Surrogate-model predictions

surrogate HSE06 gives Lu on Hf's site next to Mg on Hf's site in monoclinic HfO2 in P21/c a pair binding energy (Lu_Hf^-1 + Mg_Hf^+1 -> (Lu_Hf–Mg_Hf)^0, isolated defects minus complex) of 0.74 eV.

ML-predicted HSE06 predicts that a C_O-La_In pair in c-indium(III) oxide has a pair binding energy (C_O^+6 + La_In^0 -> (C_O–La_In)^+6, isolated defects minus complex) of 0.21 eV.

estimated HSE06 predicts that a Ge_In-Mg_In pair in zinc blende indium(III) phosphide in F-43m has a pair binding energy (neutral pair from neutral constituents, isolated defects minus complex) of 1.64 eV.

ML-HSE06 gives a Si_N-K_i pair in β-silicon nitride a pair binding energy (Si_N^-1 + K_i^-1 -> (Si_N–K_i)^-2, isolated defects minus complex) of 0.53 eV.

surrogate HSE06 gives a Ge_Ga-Te_O pair in β-gallium(III) oxide a pair binding energy (Ge_Ga^+1 + Te_O^+4 -> (Ge_Ga–Te_O)^+5, isolated defects minus complex) of -1.43 eV.

ML-HSE06 predicts that a Na_Zn-Cu_i pair in sphalerite (zinc sulphide) has a pair binding energy (E_F at the CBM, isolated defects minus complex) of -0.14 eV.

estimated HSE06 predicts that a Cu_Si-K_i pair in quartz (silicon dioxide) in P3221 has a pair binding energy (Cu_Si^-3 + K_i^+1 -> (Cu_Si–K_i)^-2, isolated defects minus complex) of 3.38 eV.

ML-estimated HSE06 predicts that a H_i-Si_i pair in diamond cubic silicon in Fd-3m has a pair binding energy (E_F at the CBM, isolated defects minus complex) of 1.79 eV.

ML-estimated HSE06 gives a Be_Al-Mg_Al pair in corundum (aluminum oxide) a pair binding energy (E_F at the VBM, isolated defects minus complex) of 0.22 eV.

estimated HSE06 gives a Cr_C-H_i pair in 3C-silicon carbide in F-43m a pair binding energy (Cr_C^0 + H_i^+1 -> (Cr_C–H_i)^+1, isolated defects minus complex) of 1.31 eV.

ML-estimated HSE06 predicts that a La_C-Mo_C pair in cubic diamond (carbon) has a pair binding energy (La_C^0 + Mo_C^+1 -> (La_C–Mo_C)^+1, isolated defects minus complex) of 4.65 eV.

surrogate HSE06 gives a Be_i-Be_i pair in 2H-aluminum nitride a pair binding energy (Be_i^+2 + Be_i^+2 -> (Be_i–Be_i)^+4, isolated defects minus complex) of -1.71 eV.

surrogate HSE06 gives an In_Zr-Sn_Zr pair in m-zirconium dioxide a pair binding energy (In_Zr^0 + Sn_Zr^0 -> (In_Zr–Sn_Zr)^0, isolated defects minus complex) of 0.15 eV.

ML-estimated HSE06 predicts that Nb on Si's site next to interstitial Mn in zinc-blende SiGe in F-43m (an ordered alloy) has a pair binding energy (neutral pair from neutral constituents, isolated defects minus complex) of 0.87 eV.

ML-estimated HSE06 predicts that a Mg_Ga-Sn_Ga pair in IGZO in P2/m (chemically ordered alloy) has a pair binding energy (Mg_Ga^0 + Sn_Ga^+1 -> (Mg_Ga–Sn_Ga)^+1, isolated defects minus complex) of 0.11 eV.

ML-estimated HSE06 predicts that a Nb_La-Re_La pair in hexagonal lanthana has a pair binding energy (Nb_La^+2 + Re_La^+1 -> (Nb_La–Re_La)^+3, isolated defects minus complex) of 0.3 eV.

estimated HSE06 gives an As_Ga-In_Ga pair in zinc blende gallium(III) phosphide a pair binding energy (E_F at the VBM, isolated defects minus complex) of 0.06 eV.

surrogate HSE06 gives a B_Si-Cl_O pair in sinoite (disilicon dinitride oxide) a pair binding energy (neutral pair from neutral constituents, isolated defects minus complex) of 6.15 eV.

ML-estimated HSE06 gives O on N's site next to interstitial Cr in wurtzite GaN in P63mc a pair binding energy (O_N^+1 + Cr_i^+1 -> (O_N–Cr_i)^+2, isolated defects minus complex) of -0.51 eV.

ML-predicted HSE06 gives a Li_Y-Ti_Y pair in cubic yttria in Ia-3 a pair binding energy (Li_Y^-2 + Ti_Y^+1 -> (Li_Y–Ti_Y)^-1, isolated defects minus complex) of 0.85 eV.

estimated HSE06 gives a Be_Al-Ti_Al pair in zinc blende aluminum arsenide in F-43m a pair binding energy (E_F at the VBM, isolated defects minus complex) of 0.37 eV.

ML-estimated HSE06 gives a N_O-Ta_Cu pair in cuprite copper(I) oxide a pair binding energy (N_O^-1 + Ta_Cu^+1 -> (N_O–Ta_Cu)^0, isolated defects minus complex) of 1.01 eV.

ML-predicted HSE06 predicts that K on Hf's site next to Si on Zr's site in HfZrO4 in Pc (an ordered alloy) has a pair binding energy (K_Hf^-1 + Si_Zr^0 -> (K_Hf–Si_Zr)^-1, isolated defects minus complex) of 1.68 eV.

surrogate HSE06 predicts that a N_Ge-Be_i pair in diamond-cubic germanium in Fd-3m has a pair binding energy (N_Ge^-1 + Be_i^+2 -> (N_Ge–Be_i)^+1, isolated defects minus complex) of 2.26 eV.